Compound; Space group; System; Functional; Remark; ε(1+/0) − Ev [eV]
TiO2; R-3m; F on O's site; ML-HSE06; further charges may be stable; 3.7
apatite-type Sr5V3O12F; -; Gd-for-Sr substitution; ML-r²SCAN with HSE06 band edges; "further charges may be stable; 4f levels left out"; 4.6